crystal	space group	theory	mean acoustic wave velocity [km/s]
Zn3Rh2	Immm	ML-r2SCAN	2.79
VCu3Re5Ru15	P-62m	ML-r2SCAN	3.70
V2CoNi9	P4/mmm	ML-r2SCAN	3.89
Eu2Ga2RhAu	P63/mmc	ML-r²SCAN+rVV10	1.87
Ba2TiO2S2	P21/m	ML-r2SCAN	2.57
Si21O23	P1	ML-r²SCAN+U	4.62
K2Mo3P3	P-6m2	ML-r²SCAN+rVV10	2.96
Sc2CoNiAl	Imm2	ML-r2SCAN	3.43